Calculated results with some random noise added

monoclinic HfO2 (P21/c), Ta on Hf's site next to interstitial N; approximate DFT-HSE06 (remark: Ta_Hf–N_i can rearrange into a lower defect; N_i can rearrange into a lower defect); E_bind ((Ta_Hf-N_i)^{2+} from Ta_Hf^{+} + N_i^{+}, energy cost of separating the pair) -0.21 eV